According to ML-r²SCAN+rVV10, amorphous As15Ga67Se18 (remark: a learned potential made the glass) has a material density of 5.22 g/cc.
According to ML-DFT (r2SCAN), Ni2Hf5Y6Sb4 (space group #71) has an unscreened plasma frequency of 2.15 eV.